AsSi3 in Cm, at 300 K by ML-r2SCAN+rVV10 => median free path (heat carriers) 299 nm